Machine-learning estimates, not calculations

With estimated r2SCAN, we obtain for Nb diffusing interstitially in AlAs (charge state -1) a migration barrier of 1.78 eV. With estimated HSE06, we obtain for As on Si's site next to interstitial Cu in diamond cubic Si in Fd-3m an association energy (> 0 is attractive) for (As_Si–Cu_i)^× formed from As_Si^• + Cu_i^× + e⁻ of 0.43 eV. Calculations on the complex formed by Ta incorporated on the Zr sublattice and Mo incorporated on the Zr sublattice in baddeleyite (ZrO2) with ML-HSE06 yield an association energy (> 0 is attractive) for Fermi level at the host's own trapped hole's level of -0.22 eV. With ML-estimated HSE06, we obtain for the complex formed by Na incorporated on the Zn sublattice and Mo incorporated on the Zn sublattice in ZnO an association energy (> 0 is attractive) for (Mo_Zn–Na_Zn)^• formed from Mo_Zn^•• + Na_Zn′ of 0.99 eV. With surrogate HSE06, we obtain for As on B's site next to C on B's site in h-BN in P63/mmc an association energy (> 0 is attractive) for neutral defects of 0.42 eV. With ML-estimated HSE06, we obtain for the complex formed by Y incorporated on the Al sublattice and Sn incorporated on the Al sublattice in sapphire (Al2O3) an association energy (> 0 is attractive) for (Sn_Al–Y_Al)^• formed from Sn_Al^• + Y_Al^× of 0.12 eV. With ML-HSE06, we obtain for the complex formed by an interstitial F atom and a missing C atom in 4H-SiC an association energy (> 0 is attractive) for (v_C–F_i)^••• formed from v_C^•• + F_i^• of 1.88 eV. With estimated r2SCAN, we obtain for vacancy-assisted diffusion of substitutional Nb on Ga sites in GaP (charge state -1) a migration barrier of 2.19 eV. Calculations on the complex formed by O incorporated on the S sublattice and Al incorporated on the W sublattice in 2H-WS2 in No. 194 with estimated HSE06 yield an association energy (> 0 is attractive) for (Al_W–O_S)′′ formed from Al_W′′ + O_S^× of 0.35 eV. With surrogate HSE06, we obtain for the complex formed by Hf incorporated on the Al sublattice and Cd incorporated on the Al sublattice in AlN an association energy (> 0 is attractive) for p-type limit, EF = Ev of -0.04 eV. Calculations on the complex formed by Nb incorporated on the Hf sublattice and Al incorporated on the Hf sublattice in polar orthorhombic HfO2 in No. 29 with estimated HSE06 (remark: shallow levels aren't counted) yield a (+1/+2) defect level above the top of the valence band of 0.39 eV. Calculations on the complex formed by Fe incorporated on the Ga sublattice and As incorporated on the Ga sublattice in GaN with ML-estimated HSE06 yield an association energy (> 0 is attractive) for (As_Ga–Fe_Ga)^•• formed from As_Ga^•• + Fe_Ga^× of 0.05 eV.